Estimated by a model fitted to DFT

ML-estimated HSE06 predicts that Ba on Zr's site next to P on Zr's site in monoclinic ZrO2 (P21/c) (remark: shallow levels aren't counted) has a double donor level (+2/+1) above Ev of 0.5 eV.

ML-HSE06 gives a Sr_Ga-As_N pair in wurtzite GaN (No. 186) (remark: shallow levels aren't counted) a double donor level (+2/+1) above Ev of 0.43 eV.

ML-estimated HSE06 predicts that Zn on Si's site next to interstitial H in α-quartz SiO2 (P3221) (remark: shallow levels aren't counted) has a donor level (+1/0) above Ev of 0.74 eV.

ML-HSE06 predicts that Co on C's site next to I on Si's site in 4H-SiC (P63mc) (remark: shallow levels aren't counted) has a triple donor level (+3/+2) above Ev of 0.13 eV.

surrogate HSE06 predicts that a Sr_Hf-Fe_Zr pair in ordered Hf0.5Zr0.5O2 (No. 7) (alloy with ordered site occupancy) (remark: shallow levels aren't counted) has a double acceptor level (-1/-2) above Ev of 1.6 eV.

surrogate HSE06 gives a Si_O-Ca_Sn pair in rutile O2Sn (remark: shallow levels aren't counted) a transition level (+2/0) above Ev of 2.4 eV.

surrogate HSE06 gives a Ti_Hf-Ta_Hf pair in baddeleyite-type HfO2 (remark: shallow levels aren't counted) a triple acceptor level (-2/-3) above Ev of 5.63 eV.

ML-predicted HSE06 predicts that a Re_La-P_O pair in rhombohedral AlLaO3 (No. 167) (remark: shallow levels aren't counted) has a transition level (+8/+7) above Ev of 0.92 eV.

estimated HSE06 gives a V_P-As_P pair in zinc-blende GaP (remark: shallow levels aren't counted) a transition level (-1/-3) above Ev of 2.05 eV.

estimated HSE06 predicts that a Fe_i-S_Se pair in zinc-blende SeZn (remark: shallow levels aren't counted) has a donor level (+1/0) above Ev of 1.61 eV.

ML-HSE06 gives a Cl_i-W_In pair in bixbyite In2O3 (No. 206) (remark: shallow levels aren't counted) a transition level (+4/+3) above Ev of 2.12 eV.

ML-predicted HSE06 predicts that W on Al's site next to interstitial Mn in zinc-blende AlAs (F-43m) (remark: shallow levels aren't counted) has a double donor level (+2/+1) above Ev of 0.85 eV.

ML-HSE06 gives interstitial Be next to interstitial vanadium (V, which isn't a vacancy) in Si2N2O (Cmc21) (remark: shallow levels aren't counted) a transition level (+3/+1) above Ev of 2.5 eV.

surrogate HSE06 gives a C_i-S_O pair in β-Ga2O3 (remark: shallow levels aren't counted) a double donor level (+2/+1) above Ev of 2.45 eV.

surrogate HSE06 gives an O_i-F_O pair in alpha-Al2O3 (remark: shallow levels aren't counted) a transition level (+1/-1) above Ev of 3.33 eV.

ML-estimated HSE06 gives interstitial Fe next to interstitial Ni in diamond cubic Si (Fd-3m) (remark: shallow levels aren't counted) a donor level (+1/0) above Ev of 0.74 eV.

ML-HSE06 predicts that S on As's site next to Zr on Ga's site in CuAu-I ordered InGaAs2 (P-4m2) (an ordered alloy) (remark: shallow levels aren't counted) has a transition level (+2/0) above Ev of 0.48 eV.

ML-HSE06 gives S on N's site next to a vacancy of N in beta-Si3N4 (P63/m) (remark: shallow levels aren't counted) a double acceptor level (-1/-2) above Ev of 4.58 eV.

estimated HSE06 gives Li on Zn's site next to interstitial Cr in InGaZnO4 (P2/m) (an ordered alloy) (remark: shallow levels aren't counted) a triple donor level (+3/+2) above Ev of 0.49 eV.

ML-predicted HSE06 gives a vanadium interstitial neighboring Sc replacing Zn in wurtzite OZn (No. 186) (remark: shallow levels aren't counted) a triple donor level (+3/+2) above Ev of 1.39 eV.

ML-estimated HSE06 predicts that Mn on Ga's site next to Zr on Ga's site in zinc-blende GaAs (F-43m) (remark: shallow levels aren't counted) has a donor level (+1/0) above Ev of 0.14 eV.

ML-estimated HSE06 predicts that a Ta_Ca-Mg_Ca pair in fluorite CaF2 (remark: shallow levels aren't counted) has a triple acceptor level (-2/-3) above Ev of 9.35 eV.

surrogate HSE06 gives Ba on Be's site next to F on O's site in wurtzite BeO (P63mc) (remark: shallow levels aren't counted) a double donor level (+2/+1) above Ev of 0.67 eV.

ML-HSE06 gives N on O's site next to Sr on Ge's site in rutile GeO2 (P42/mnm) (remark: shallow levels aren't counted) a donor level (+1/0) above Ev of 1.56 eV.

ML-HSE06 predicts that a K_B-C_B pair in BN (No. 216) (remark: shallow levels aren't counted) has a double donor level (+2/+1) above Ev of 0.18 eV.

surrogate HSE06 gives a Co_i-Be_Sc pair in cubic O3Sc2 (remark: shallow levels aren't counted) a double acceptor level (-1/-2) above Ev of 5.46 eV.

ML-estimated HSE06 predicts that Sc on Y's site next to interstitial Li in cubic Y2O3 (Ia-3) (remark: shallow levels aren't counted) has a donor level (+1/0) above Ev of 5.13 eV.

ML-estimated HSE06 gives a Mg_Mo-As_Mo pair in 2H-MoS2 (remark: shallow levels aren't counted) a double acceptor level (-1/-2) above Ev of 0.65 eV.

ML-estimated HSE06 gives Cl on P's site next to Zr on In's site in zinc-blende InP (F-43m) (remark: shallow levels aren't counted) a transition level (+3/+1) above Ev of 0.66 eV.

surrogate HSE06 gives a K_i-Sn_Al pair in w-AlN (remark: shallow levels aren't counted) a transition level (+2/0) above Ev of 3.76 eV.

ML-HSE06 predicts that a P_Ge-Bi_Ge pair in zinc-blende Si0.5Ge0.5 (alloy with ordered site occupancy) (remark: shallow levels aren't counted) has a double donor level (+2/+1) above Ev of 0.86 eV.

surrogate HSE06 gives a Mn_W-Al_W pair in tungstenite (S2W) (No. 194) (remark: shallow levels aren't counted) a double acceptor level (-1/-2) above Ev of 0.51 eV.